We used a machine-learned model to estimate what the named method would give for every value below; these are not calculations or measurements. Some random noise has been added.

Going by surrogate HSE06, the interstitial trapping energy for the Mn_i defect added to a dopant-vacancy complex of composition B4V in diamond cubic Si (Fd-3m) (remark: all defects neutral) should be 2.3 eV.
With surrogate HSE06, the binding energy (positive if they attract) (between neutral defects) for F on Ge's site next to La on Ge's site in diamond-cubic Ge (Fd-3m) is 3.19 eV.
The surrogate HSE06 value of the binding energy for neutral defects (positive = bound) for a Sn<sub>Ge</sub>-P<sub>Ge</sub> pair in α-Ge is about 0.42 eV.
Property: association energy (isolated defects minus complex) for neutral defects; system: the H_i-Si_Zr complex in baddeleyite (zirconium oxide); surrogate HSE06 value: 1.3 eV.
